Surrogate-model predictions

{"formula": "SrO2(001) on perovskite CaSnO3(010)", "xc": "estimated r²SCAN+rVV10", "work of separation [J m⁻²]": 0.8}
{"formula": "Cr(111) on Ti5Te4(110)", "xc": "estimated r²SCAN+rVV10", "work of separation [J m⁻²]": 1.8}
{"formula": "NbRh3(100) on IrGe(011)", "xc": "estimated r²SCAN+rVV10", "work of separation [J m⁻²]": 3.8}
{"formula": "Immm Ti3B4(001) on P63/mmc NiSb(0001)", "xc": "estimated r²SCAN+rVV10", "work of separation [J m⁻²]": 4.2}
{"formula": "Os(10-11) on tetragonal HfO2(100)", "xc": "estimated r²SCAN+rVV10", "remark": "this method failed a lab check: work of separation", "work of separation [J m⁻²]": 2.3}
{"formula": "YbHg(100) on Au(100)", "xc": "estimated r²SCAN+rVV10", "work of separation [J m⁻²]": 3}
{"formula": "I4mm BaSrTi2O6(110) [perovskite (100)] on I41/amd TiO2(112)", "xc": "estimated r²SCAN+rVV10", "work of separation [J m⁻²]": 0.9}
{"formula": "P63/mmc AlTi4N3(0001) on I4/mmm Y2BiO2(103)", "xc": "estimated r²SCAN+rVV10", "work of separation [J m⁻²]": 2.7}